| formula | symmetry | method | α at 589 nm (direct transitions only) [per μm] |
|---|---|---|---|
| PuPa₃Rb₂O₁₂ | R3̄m | ML-r2SCAN shifted to the HSE06 gap | 0.0 |